{"compound": "Mn₂Lu₃Sm₃O₂(1 1 1) surface", "space_group": "I4̄3d, no. 220", "method": "ML-RPBE", "RPBE ΔE_ads(*N) [eV]": -2.34}